Approximate values from a learned model for possibly hypothetical materials (not first-principles results):

Calculations on ErPt3/c-BN(001) with ML-r2SCAN meta-GGA yield an interface energy of 3.90 J m-2.
Calculations on TaPt2/InGaP2(001) with ML-r2SCAN meta-GGA yield an interface energy of 0.91 J m-2.
With ML-r2SCAN meta-GGA, we obtain for Dy/SiGe(100) an interface energy of -2.53 J m-2.
With ML-r2SCAN meta-GGA, we obtain for Hf3Si2/AlN(10-10) an interface energy of 2.13 J m-2.
Calculations on Pt3Zn/c-BN(110) with ML-r2SCAN meta-GGA yield an interface energy of 3.75 J m-2.
With ML-r2SCAN meta-GGA, we obtain for Tm/c-BN(110) an interface energy of 0.75 J m-2.
Calculations on ScNi on AlGaN2(10-10) with ML-r2SCAN meta-GGA yield an interface energy of -0.83 J m-2.
With ML-r2SCAN meta-GGA, we obtain for TiIr on AlSb(001) an interface energy of 0.64 J m-2.
Calculations on CuGa2/Cd2SeTe(001) with ML-r2SCAN meta-GGA yield an interface energy of 0.55 J m-2.
Calculations on ZrTe3/GaN(10-10) with ML-r2SCAN meta-GGA yield an interface energy of 1.16 J m-2.
With ML-r2SCAN meta-GGA, we obtain for Lu on Cd2SeTe(001) an interface energy of -2.33 J m-2.
Calculations on PdGe on InP(001) with ML-r2SCAN meta-GGA yield an interface energy of 0.75 J m-2.
Calculations on NbN on 6H-SiC(000-1) with ML-r2SCAN meta-GGA yield an interface energy of -0.10 J m-2.
With ML-r2SCAN meta-GGA, we obtain for Pt3Ga/GaSb(100) an interface energy of 0.07 J m-2.
Calculations on ErAu2/CdZnTe2(110) with ML-r2SCAN meta-GGA yield an interface energy of 0.20 J m-2.
With ML-r2SCAN meta-GGA, we obtain for La3In/AlAs(001) an interface energy of -1.55 J m-2.
Calculations on Hf/O-terminated diamond(111) with ML-r2SCAN meta-GGA yield an interface energy of -6.88 J m-2.
With ML-r2SCAN meta-GGA, we obtain for AuGa2/Ga2AsSb(001) an interface energy of 0.60 J m-2.
With ML-r2SCAN meta-GGA, we obtain for Er3Si5/diamond(100) an interface energy of 3.60 J m-2.
With ML-r2SCAN meta-GGA, we obtain for Ca/3C-SiC(100) an interface energy of 1.11 J m-2.
With ML-r2SCAN meta-GGA, we obtain for Ti3Cu4/InGaP2(001) an interface energy of -0.85 J m-2.
With ML-r2SCAN meta-GGA, we obtain for Ti2AlC/3C-SiC(110) an interface energy of 0.49 J m-2.
Calculations on Sc3RuC4/InAs(110) with ML-r2SCAN meta-GGA yield an interface energy of -0.19 J m-2.
With ML-r2SCAN meta-GGA, we obtain for LaRh3/c-BN(110) an interface energy of 3.30 J m-2.
With ML-r2SCAN meta-GGA, we obtain for Mo2B/c-BN(110) an interface energy of 4.24 J m-2.
With ML-r2SCAN meta-GGA, we obtain for TiAl/6H-SiC(000-1) an interface energy of 0.66 J m-2.
With ML-r2SCAN meta-GGA, we obtain for NiSi2/AlP(001) an interface energy of 0.84 J m-2.
With ML-r2SCAN meta-GGA, we obtain for HfIr3/Si(100), with Cl segregated at the interface an interface energy of -0.07 J m-2.
Calculations on NbO/CdS(0001) with ML-r2SCAN meta-GGA yield an interface energy of -1.20 J m-2.
With ML-r2SCAN meta-GGA, we obtain for LaS on GaN(0001) an interface energy of 1.42 J m-2.
With ML-r2SCAN meta-GGA, we obtain for YRh2/Ga2AsP(110) an interface energy of 0.06 J m-2.
With ML-r2SCAN meta-GGA, we obtain for ErZn12/GaN(000-1) an interface energy of 1.24 J m-2.